Approximate values from a learned model for real and hypothetical materials (not simulated directly)

Formula & Symmetry & Method & G-modulus [GPa] \\
\hline
Sr7AuGa16Te16Se16 & P2 & ML-DFT-r2SCAN & 15 \\
V3Ga10FeGe10 & P312 & ML-DFT-r2SCAN & 61 \\
Ni2GeP & Pmma & ML-DFT-r2SCAN & 61 \\
TiCo2Pt & P4/mmm & ML-DFT-r2SCAN & 111 \\
Nb16S3N9O4 & I-42m & ML-DFT-r2SCAN & 95 \\
ScMn3Si & Pnma & ML-DFT-r2SCAN & 67 \\
Tb2Ni(SO4)2(TeO3)2 & P-1 & ML-r²SCAN+U & 33 \\
Li3Cu(CO3)(PO4) & P21/m & ML-r²SCAN+U & 33 \\
Ba2La8Al2O3Te2 & I4/mmm & ML-r²SCAN+rVV10 & 31 \\
Rb2Li2PdO4 & C2/m & ML-r²SCAN+U & 30 \\
Al3In3SnGe2Se12 & P-1 & ML-DFT-r2SCAN & 12 \\
Ba6PuMg4SbAs8 & C2/m & ML-r²SCAN+rVV10 & 28 \\
Hf5CuPb2 & I4/mcm & ML-DFT-r2SCAN & 48 \\
CaY2Co6 & Pm-3n & ML-DFT-r2SCAN & 30 \\
NaBa3Rh & Cmcm & ML-r²SCAN+rVV10 & 6 \\
Mg5IrPd4 & P4/mmm & ML-DFT-r2SCAN & 48 \\